Estimated by a model fitted to DFT

formula & symmetry & case & method & remark & result \\
\hline
InGaZnO$_4$ & P2/m & Ca–N defect pair (CaZn–NO), ordered alloy phase & ML-predicted HSE06 & shallow levels aren't counted & E(2+/0) - E$_{VBM}$ 1.06 eV \\
diamond cubic Si & - & complex formed by Ga at a substitutional site and a vanadium interstitial defect & ML-predicted HSE06 & - & pair binding energy for Ga$_{\mathrm{Si}}$′ + vanadium$_{\mathrm{i}}^{••}$ ⇌ (Ga$_{\mathrm{Si}}$-vanadium$_{\mathrm{i}}$)$^{•}$ (positive = bound) 1.1 eV \\